Learned estimates of DFT results for materials that may not exist (not calculations):

Calculations on Mg3Zr2Al3Ir10 [No. 69] with ML-DFT (r2SCAN) yield a rigidity modulus of 105 GPa.
Calculations on Sr2Ge7Te5 [No. 99] with ML-DFT (r2SCAN) yield a rigidity modulus of 19.1 GPa.